Values estimated by a neural network for materials that may not exist.

When a Ta2N(10-10) [P-31m]/NdGa2(0001) [P6/mmm] stack is calculated with ML-r2SCAN+rVV10 (remark: this method failed a lab check), the ideal work of separation is 3.32 J/m2.
When the ZrNi2Si2/N-terminated diamond(100) metal-semiconductor junction is calculated with ML-r2SCAN with HSE06 band edges (remark: this method failed a lab check), the n-type Schottky barrier is 3.26 eV.